In0.875Al0.125As0.1875P0.8125/AlSb0.375As0.625, (001) orientation, at the in-plane lattice constant of InP was studied in ML-HSE06 + SOC (remark: this method failed a lab check), where its band offset VBM(In0.875Al0.125As0.1875P0.8125) − VBM(AlAs0.625Sb0.375) equals -0.34 eV.
Hf2Pt2InSb (I-42d, No. 122) was studied in ML-r2SCAN+rVV10, where its incompressibility equals 153 GPa.
Within ML-DFT (r2SCAN), Mn3Te4 (Fd-3m, No. 227) is found to have a predicted bandgap energy of 0.00 eV.
FrNa2Li3As2 (P2, No. 3) (T = 300 K) was studied in ML-DFT (r2SCAN), where its κ_lat without phonon-isotope scattering equals 0.97 W/m-K.
a-(ZrO2)0.696(Al2O3)0.105(HfO2)0.199 was studied in ML-r2SCAN+rVV10 (remark: a learned potential made the glass), where its modulus of elasticity in tension equals 144 GPa.
Within ML-r2SCAN+rVV10, the CrS2F2 homobilayer (remark: this method failed a lab check) is found to have a W_sep of 0.279 J/m².
Fm-3m RbF(100) on P42/ncm AuBr(001) was studied in ML-r2SCAN+rVV10 with HSE06 band edges, where its band offset VBM(RbF) − VBM(AuBr) equals -1.95 eV.
The (103) face of ordered ZnTe0.8S0.2 (I-4, No. 82) was studied in ML-r2SCAN+rVV10, where its ionization energy equals 5.55 eV.
the InAlAs2/a-TiO0.8N0.8 interface was studied in ML-r2SCAN with hybrid band edges (remark: a learned potential made the glass; this method failed a lab check), where its band offset CBM(Ti1O0.8N0.8) − CBM(InAlAs2) equals 0.10 eV.
BeNb3Cu10Ge4 (P3c1, No. 158) was studied in ML-DFT (r2SCAN), where its ωp equals 2.76 eV.
The (110) surface of La2MgSn8 (P4/mmm) was studied in ML-DFT (r2SCAN), where its surface formation energy equals 0.53 J/m².
Within ML-r2SCAN+rVV10, amorphous Sn60Mg22Nb18 oxide (remark: a learned potential made the glass) is found to have a per-atom formation energy of -2.19 eV/atom.
Within ML-r2SCAN+rVV10, a neutral oxygen-site vacancy in Co6C13O12S2 (Cc, No. 9) (O-rich growth conditions) is found to have a ΔEf of 5.04 eV.
Within ML-DFT (r2SCAN), Ba3Sr3Al (C2/m, No. 12) is found to have a predicted bandgap energy of 0.00 eV.
Within ML-hybrid DFT (HSE06), Li3Ta3Al4O15 (P-1, No. 2) is found to have a predicted bandgap energy of 5.51 eV.
rhombohedral RbTmS2(0001)/trigonal SrSb2O6(11-20) was studied in ML-r2SCAN+rVV10 with HSE06 band edges (remark: 4f levels left out), where its band offset VBM(RbTmS2) − VBM(SrSb2O6) equals 4.04 eV.